| Formula | Theory | Remark | Result |
|---|---|---|---|
| Cmcm Ca3VN3(100) on I41/a SrAu2O4(112) | ML-r2SCAN+rVV10 | this method failed a lab check | work of separation 2.86 J/m² |
| In0.3125Ga0.6875As0.25Sb0.75/AlAs0.1875Sb0.8125 on In0.875Al0.125As(001) | ML-HSE06 with spin–orbit coupling | this method failed a lab check | electron barrier from the first layer into the second 0.64 eV |